Machine-learning estimates, not calculations

Fm-3m Cu(111) on R3m InGaZnO4(11-20) by ML-predicted r2SCAN+rVV10 (remark: this method failed a lab check: work of separation) → work of separation 1.45 J m⁻²
β-NaN$_{3}$(01$\bar{1}$2) with an α-Al(111) overlayer by ML-predicted r2SCAN+rVV10 (remark: this method failed a lab check: work of separation) → work of separation 0.31 J m⁻²
cubic PbSe(110) with a CsCl-type NdHg(100) overlayer by ML-predicted r2SCAN+rVV10 (remark: this method failed a lab check: work of separation) → work of separation 1.97 J m⁻²
tetragonal Zr$_{3}$Si(110) with a CsCl-type YbIn(100) overlayer by ML-predicted r2SCAN+rVV10 → work of separation 3.04 J m⁻²